Machine-learning estimates, not calculations

[surrogate r²SCAN+rVV10] film of tetragonal Sm2O2Te(103) on rhombohedral CuGaO2(01-12): work of separation = 1.02 J/m²
[surrogate r²SCAN+rVV10] film of trigonal MgO2H2(0001) on rhombohedral MgB9N(0001): work of separation = 0.6 J/m²